Estimates for ideal, clean interfaces

ML-predicted r2SCAN+rVV10 gives a Cr₅B₃(112)/CuSbS₂(001) stack (remark: this method failed a lab check: work of separation) an interfacial work of separation of 3.16 J m-2.